Surrogate-model predictions

Y(0001) on CeO2(111) (fluorite structure); ML-r²SCAN+rVV10 (remark: this method failed a lab check: a work of adhesion's change between two substrates); interfacial work of separation 3.07 J/m^2
I4/mmm Gd2BiO2(101) on F-43m AlAs(111)B; ML-r²SCAN+rVV10 (remark: this method failed a lab check: work of separation); interfacial work of separation 1.52 J/m^2
tetragonal AgGaTe2(101) with a rhombohedral Ni3C(10-14) overlayer; ML-r²SCAN+rVV10 (remark: this method failed a lab check: work of separation); interfacial work of separation 2.42 J/m^2
tetragonal NbPd3(112) with a hexagonal Ti3Al(10-10) overlayer; ML-r²SCAN+rVV10; interfacial work of separation 4.35 J/m^2
Pm-3m TbMg(110) on Fm-3m ScN(100); ML-r²SCAN+rVV10 (remark: this method failed a lab check: work of separation); interfacial work of separation 1.6 J/m^2
cubic Fe4N(111) with a cubic DyH2(111) overlayer; ML-r²SCAN+rVV10; interfacial work of separation 2.69 J/m^2
cubic PrCd(111) with a TiSi2(001) [Fddd] overlayer; ML-r²SCAN+rVV10; interfacial work of separation 2.22 J/m^2
hexagonal Ta2AlC(0001) with a hexagonal Ru(10-10) overlayer; ML-r²SCAN+rVV10; interfacial work of separation 6.43 J/m^2
cubic LiTl(100) with an orthorhombic Ir2Si(010) overlayer; ML-r²SCAN+rVV10; interfacial work of separation 2.28 J/m^2
trigonal MgBe2N2(10-11) with a tetragonal Ti5Se4(110) overlayer; ML-r²SCAN+rVV10 (remark: this method failed a lab check: work of separation); interfacial work of separation 0.49 J/m^2
Fm-3m SnF3(100) on Pm-3m CsPbBr3(100); ML-r²SCAN+rVV10; interfacial work of separation 0.37 J/m^2
cubic KF(100) with a tetragonal Cu2ZnGeS4(001) overlayer; ML-r²SCAN+rVV10; interfacial work of separation 0.42 J/m^2
rhombohedral SrSn2As2(0001) with a cubic TbHg(110) overlayer; ML-r²SCAN+rVV10; interfacial work of separation 1.15 J/m^2
cubic ThSe(100) with a W(100) [Im-3m] overlayer; ML-r²SCAN+rVV10; interfacial work of separation 2.48 J/m^2
rhombohedral Sb2Te3(0001) with a cubic Fe4N(110) overlayer; ML-r²SCAN+rVV10 (remark: this method failed a lab check: work of separation); interfacial work of separation 1.78 J/m^2
cubic Nb(100) with a hexagonal NbGe2(10-10) overlayer; ML-r²SCAN+rVV10; interfacial work of separation 4.08 J/m^2
cubic K2O(111) with a trigonal Ta2C(0001) overlayer; ML-r²SCAN+rVV10 (remark: this method failed a lab check: work of separation); interfacial work of separation 0.66 J/m^2
hexagonal SrCuAs(0001) with a rhombohedral PdCoO2(0001) overlayer; ML-r²SCAN+rVV10 (remark: this method failed a lab check: work of separation); interfacial work of separation 2.61 J/m^2
cubic Cu3Au(110) with a cubic Pd(110) overlayer; ML-r²SCAN+rVV10; interfacial work of separation 4.46 J/m^2
tetragonal CaHBr(001) with a cubic LaMg2(100) overlayer; ML-r²SCAN+rVV10 (remark: this method failed a lab check: work of separation); interfacial work of separation 0.28 J/m^2
tetragonal SnO2(100) with an orthorhombic ZrSi2(010) overlayer; ML-r²SCAN+rVV10 (remark: this method failed a lab check: work of separation); interfacial work of separation 3.64 J/m^2
orthorhombic FeAl6(100) with an orthorhombic ScGe(111) overlayer; ML-r²SCAN+rVV10; interfacial work of separation 1.98 J/m^2
orthorhombic KO(111) with a hexagonal Nb4AlC3(0001) overlayer; ML-r²SCAN+rVV10 (remark: this method failed a lab check: work of separation); interfacial work of separation 0.38 J/m^2
P42/mnm TaO2(101) on I4/mmm Sr4As2O(101); ML-r²SCAN+rVV10 (remark: this method failed a lab check: work of separation); interfacial work of separation 1.4 J/m^2
cubic Na(110) with a hexagonal Nb3S4(11-20) overlayer; ML-r²SCAN+rVV10; interfacial work of separation 1.02 J/m^2
P4/mmm TiAl(101) on I41/amd SrCu2O2(100); ML-r²SCAN+rVV10 (remark: this method failed a lab check: work of separation); interfacial work of separation 2.05 J/m^2
cubic V(111) with a cubic TiIr3(111) overlayer; ML-r²SCAN+rVV10; interfacial work of separation 5.36 J/m^2
tetragonal KN3(100) with a trigonal Pd3P2S8(0001) overlayer; ML-r²SCAN+rVV10; interfacial work of separation 0.15 J/m^2
Pm-3n Nb3Au(111) on Fm-3m Ag(111); ML-r²SCAN+rVV10; interfacial work of separation 2.62 J/m^2
Pm-3m BaMoO3(110) on Fd-3m LaPt2(110); ML-r²SCAN+rVV10; interfacial work of separation 1.88 J/m^2
monoclinic InTaO4(11-1) with an orthorhombic CaH2(100) overlayer; ML-r²SCAN+rVV10; interfacial work of separation 1.75 J/m^2
trigonal CaCd2As2(0001) with a cubic GaSb(111)A overlayer; ML-r²SCAN+rVV10; interfacial work of separation 0.65 J/m^2